* monolayer ZrS3 on Cd(10-10): ML-r2SCAN+rVV10 with HSE06 band edges (remark: this method failed a lab check) n-type SBH 0.05 eV
* ML SnO contacted by Pt(110): ML-r2SCAN+rVV10 with HSE06 band edges (remark: this method failed a lab check) n-type SBH 2.16 eV
* ML PbI2 contacted by RuAl(110): ML-r2SCAN+rVV10 with HSE06 band edges (remark: this method failed a lab check) n-type SBH 0.72 eV
* monolayer BiOCl on Cd(0001): ML-r2SCAN+rVV10 with HSE06 band edges (remark: this method failed a lab check) n-type SBH -0.36 eV
* ML arsenene contacted by Bi(01-12): ML-r2SCAN+rVV10 with HSE06 band edges (remark: this method failed a lab check) n-type SBH 0.70 eV
* ML α-In2Se3 (octahedral In down) contacted by TaN(100): ML-r2SCAN+rVV10 with HSE06 band edges (remark: this method failed a lab check) n-type SBH -0.29 eV
* ML ZrS3 contacted by Pb(111): ML-r2SCAN+rVV10 with HSE06 band edges (remark: this method failed a lab check) n-type SBH 0.06 eV
* ML MoSe2 contacted by Pd(111): ML-r2SCAN+rVV10 with HSE06 band edges (remark: this method failed a lab check) n-type SBH 1.01 eV
* monolayer phosphorene on NiTe2: ML-r2SCAN+rVV10 with HSE06 band edges (remark: this method failed a lab check) n-type SBH 0.72 eV
* monolayer WSi2N4 on Pd(110): ML-r2SCAN+rVV10 with HSE06 band edges (remark: this method failed a lab check) n-type SBH 1.00 eV
* monolayer arsenene on NiAl(110): ML-r2SCAN+rVV10 with HSE06 band edges (remark: this method failed a lab check) n-type SBH 0.66 eV
* monolayer GaTe on Pb(100): ML-r2SCAN+rVV10 with HSE06 band edges (remark: this method failed a lab check) n-type SBH 0.49 eV